Approximate values from a learned model for known or invented materials:

According to ML-r²SCAN with HSE06 band edges, Ta5Si3 on AlN(000-1) (remark: this method failed a lab check) has a Schottky barrier Φn of 2.42 eV.

At the ML-r²SCAN with HSE06 band edges level, a ScIr contact on c-BN(001) (remark: this method failed a lab check) shows a Schottky barrier Φn of 3.35 eV.

At the ML-r²SCAN with HSE06 band edges level, a ScPd2Ga contact on AlN(000-1) (remark: this method failed a lab check) shows a Schottky barrier Φn of 1.98 eV.

According to ML-r²SCAN with HSE06 band edges, a Pt3Sn contact on c-BN(110) (remark: this method failed a lab check) has a Schottky barrier Φn of 2.79 eV.

At the ML-r²SCAN with HSE06 band edges level, an YRh5 contact on GaAs(001) (remark: this method failed a lab check) shows a Schottky barrier Φn of 0.57 eV.

According to ML-r²SCAN with HSE06 band edges, Ta2Co on GaN(10-10) (remark: this method failed a lab check) has a Schottky barrier Φn of 0.66 eV.

At the ML-r²SCAN with HSE06 band edges level, HfSn on CdS(000-1) (remark: this method failed a lab check) shows a Schottky barrier Φn of 0.30 eV.

At the ML-r²SCAN with HSE06 band edges level, a ZrMo2 contact on H-terminated diamond(110) (remark: this method failed a lab check) shows a Schottky barrier Φn of 4.35 eV.